Predictions of a model fitted to DFT for real and hypothetical materials:

Formula, Space group, Theory, Predicted absorption onset energy minus bandgap [eV]
C2H6Cl4OTe, No. 14, ML-r2SCAN+rVV10 shifted to the HSE06 gap, 0.08
Y2Cu2O5, Pbam, ML-r2SCAN shifted to the HSE06 gap, 0.16
Al4Na11KF24, No. 146, ML-r2SCAN shifted to the HSE06 gap, 0.22
YOF, No. 166, ML-r2SCAN shifted to the HSE06 gap, 0.16
LaCoN3, C2/m, ML-r2SCAN shifted to the HSE06 gap, 0.20
CrCs2Te2S2, No. 15, ML-r2SCAN+rVV10 shifted to the HSE06 gap, 0.12
YAgSr2S4, No. 10, ML-r2SCAN shifted to the HSE06 gap+SOC, 0.87
HgSnGa4O9, No. 166, ML-r2SCAN shifted to the HSE06 gap, 0.75
Ba2H2BrF, P4mm, ML-r2SCAN shifted to the HSE06 gap, 0.58
SrAsSiO5, C2/c, ML-r2SCAN+U shifted to the HSE06 gap, 0.13
Cu3Zn4Tl3Mn5Te12, No. 119, ML-r2SCAN+rVV10 shifted to the HSE06 gap, 0.30
Si6H8C6SOF4, I-4m2, ML-r2SCAN+rVV10 shifted to the HSE06 gap, 0.55